ordered In0.25Al0.75As [Cm, No. 8], Cu-on-In substitution, in the growth that favours it most by ML-r²SCAN with HSE06 band edges (remark: further charges may be stable) -> formation energy with Fermi level in mid gap 0.76 eV
Hf2(CN2)N2 [P-3m1, No. 164], Pt-on-Hf substitution by an ML model of the study of a defect (r²SCAN, against HSE06's band edges) (remark: further charges may be stable) -> defect's formation energy in mid-gap, under the growth that favours it 4.21 eV
alpha-Li3BO3, F-on-O substitution, in the growth that favours it most by ML-r²SCAN with HSE06 band edges (remark: further charges may be stable) -> formation energy with Fermi level in mid gap 1.20 eV
ordered MoSe1.5S0.5 [P3m1, No. 156], I-on-Se substitution, in the growth that favours it most by ML-r²SCAN+rVV10 with HSE06 band edges (remark: further charges may be stable) -> formation energy with Fermi level in mid gap 1.68 eV
HgRh2Se4 [Fd-3m, No. 227], H-on-Se substitution, in the growth that favours it most by ML-r²SCAN with HSE06 band edges (remark: further charges may be stable) -> formation energy with Fermi level in mid gap 1.55 eV
Hf2N2IBr [P21/m, No. 11], Si-on-N substitution by an ML model of the study of a defect (r²SCAN+rVV10, against HSE06's band edges) (remark: further charges may be stable) -> defect's formation energy in mid-gap, under the growth that favours it 3.99 eV
ordered BeTe0.75Se0.25 [P-4m2, No. 115], As-on-Se substitution by an ML model of the study of a defect (r²SCAN, against HSE06's band edges) (remark: further charges may be stable) -> defect's formation energy in mid-gap, under the growth that favours it -0.15 eV
AgGaTeS [Cc, No. 9], As-on-S substitution by an ML model of the study of a defect (r²SCAN+rVV10, against HSE06's band edges) (remark: further charges may be stable) -> defect's formation energy in mid-gap, under the growth that favours it 0.63 eV